Estimated by a model fitted to DFT

At the ML-estimated r2SCAN+rVV10 level, Mn2Au (001)/MgF2 (100) (remark: this method failed a lab check: work of separation) shows an ideal work of separation (W_sep) of 0.5 J/m2. According to ML-estimated r2SCAN+rVV10, Al-terminated Ta2AlC (0001) with a Sn (100) overlayer (remark: this method has passed no lab check, and failed one on pairs that react) has a separation work of 1.8 J/m2. At the ML-estimated r2SCAN+rVV10 level, Fm-3m ZrC(100) on Fm-3m Co2MnGe(100) shows an ideal work of separation (W_sep) of 3.5 J/m2. According to ML-estimated r2SCAN+rVV10, diamond-structured C (110) with an In (101) overlayer (remark: this method failed its lab check) has a separation work of 2.2 J/m2. According to ML-estimated r2SCAN+rVV10, corundum-structured In2O3 (0001) with a Zn (0001) overlayer (remark: this method failed a lab check: a work of adhesion's change between two substrates) has a separation work of 1.3 J/m2. According to ML-estimated r2SCAN+rVV10, MgCu2 (100)/V2GaC (0001) has an ideal work of separation (W_sep) of 3.6 J/m2. According to ML-estimated r2SCAN+rVV10, Nb3Si2 (100)/Rb2Se (111) (remark: this method failed a lab check: work of separation) has an ideal work of separation (W_sep) of 0.9 J/m2. At the ML-estimated r2SCAN+rVV10 level, TmIn3 (100)/W2B (101) shows an ideal work of separation (W_sep) of 3.2 J/m2. According to ML-estimated r2SCAN+rVV10, CoPt (001)/Ca3SnO (100) (remark: this method failed a lab check: work of separation) has an ideal work of separation (W_sep) of 1.4 J/m2. At the ML-estimated r2SCAN+rVV10 level, LaB6 (111)/NbIr (100) shows an ideal work of separation (W_sep) of 3.2 J/m2. According to ML-estimated r2SCAN+rVV10, HoHg (110)/KPrS2 (10-14) (remark: this method failed a lab check: work of separation) has an ideal work of separation (W_sep) of 0.9 J/m2. According to ML-estimated r2SCAN+rVV10, TiW (111) [bcc (111)]/TlI (010) (remark: this method failed a lab check: work of separation) has an ideal work of separation (W_sep) of 1.2 J/m2.